Q: What does ML-r2SCAN give for cubic Sc₃NiAl₂C (space group Fd3̄m, no. 227)?
A: The average sound velocity is 5.24 km/s.

Task: estimate the ML-r²SCAN+rVV10 result for monoclinic MgAu₂HF₁₁ (space group P2₁/c, no. 14).
Answer: average sound velocity 1.93 km/s

Q: What does ML-r2SCAN give for Ca3USc2P6 (space group Pnma)?
A: The average sound velocity is 3.79 km/s.

Task: estimate the ML-r2SCAN result for trigonal LaRhPtIn (space group P3̄m1, no. 164).
Answer: average sound velocity 1.98 km/s

Q: What does ML-r2SCAN give for La6Hf6PbS6O17 (space group P-1)?
A: The average sound velocity is 3.17 km/s.

Q: What does ML-r²SCAN+rVV10 give for La4Sb2AsS (space group Cm)?
A: The average sound velocity is 2.74 km/s.

Q: What does ML-r2SCAN give for cubic Sc₆Fe₇Ga₁₆ (space group Fm3̄m, no. 225)?
A: The average sound velocity is 3.28 km/s.

Q: What does ML-r2SCAN give for rhombohedral MgSiO₃ (space group R3̄, no. 148)?
A: The average sound velocity is 6.61 km/s.

Q: What does ML-r2SCAN give for hexagonal MoVP₂ (space group P6₃/mmc, no. 194)?
A: The average sound velocity is 5.14 km/s.

Task: estimate the ML-r2SCAN result for orthorhombic La₂MnCu₂SiAu₂ (space group Amm2, no. 38).
Answer: average sound velocity 2.10 km/s

Q: What does ML-r2SCAN give for monoclinic Mg₂Zn₂Al₃ (space group C2/m, no. 12)?
A: The average sound velocity is 3.28 km/s.

Q: What does ML-r2SCAN give for orthorhombic La₄Zn₄SeS₃ (space group Imm2, no. 44)?
A: The average sound velocity is 2.71 km/s.

Q: What does ML-r2SCAN give for tetragonal Li₂SiSn₅S₉ (space group I4̄2m, no. 121)?
A: The average sound velocity is 2.14 km/s.

Q: What does ML-r2SCAN give for tetragonal VPt₂Zn (space group P4/mmm, no. 123)?
A: The average sound velocity is 2.90 km/s.

Task: estimate the ML-r2SCAN result for tetragonal MgZr₃Rh₂ (space group P4mm, no. 99).
Answer: average sound velocity 2.81 km/s

Task: estimate the ML-r2SCAN result for rhombohedral TiCoAgPtW₃ (space group R3̄, no. 148).
Answer: average sound velocity 2.62 km/s

Task: estimate the ML-r2SCAN result for tetragonal RhSn₂ (space group I4/mcm, no. 140).
Answer: average sound velocity 2.68 km/s

Q: What does ML-r2SCAN give for Rh2CuSi4O12 (space group P-1)?
A: The average sound velocity is 3.73 km/s.

Q: What does ML-r²SCAN+U give for rhombohedral Co₂Cu₃NiAs₂O₁₂ (space group R3, no. 146)?
A: The average sound velocity is 4.25 km/s.

Q: What does ML-r2SCAN give for hexagonal Ce₂CoRhGa₄ (space group P6̄m2, no. 187)?
A: The average sound velocity is 2.32 km/s.

Task: estimate the ML-r2SCAN result for orthorhombic Ti₄HS₃ (space group Cmmm, no. 65).
Answer: average sound velocity 4.50 km/s

Q: What does ML-r2SCAN give for tetragonal NaSn (space group I4₁/acd, no. 142)?
A: The average sound velocity is 1.96 km/s.

Q: What does ML-r2SCAN give for tetragonal Ti₄Al₄Si₇GeAs₈ (space group P4mm, no. 99)?
A: The average sound velocity is 4.54 km/s.

Task: estimate the ML-r2SCAN result for monoclinic BaH(TeO₄)₂ (space group C2/m, no. 12).
Answer: average sound velocity 2.69 km/s